Surrogate-model predictions

According to ML-HSE06 hybrid DFT, Be on Si's site next to Ti on Si's site in 3C-SiC in F-43m (remark: shallow levels aren't counted) has a transition level below conduction band (-1/-2) of 1.03 eV.
According to surrogate HSE06 hybrid DFT, Nb on Ga's site next to interstitial Cl in wurtzite GaN in P63mc (remark: shallow levels aren't counted) has a transition level below conduction band (+1/0) of 0.73 eV.
According to ML-HSE06 hybrid DFT, a Mn–S defect pair (Mn_{Ti}–S_{O}) in tetragonal SrTiO3 (remark: shallow levels aren't counted) has a transition level below conduction band (+2/+1) of 2 eV.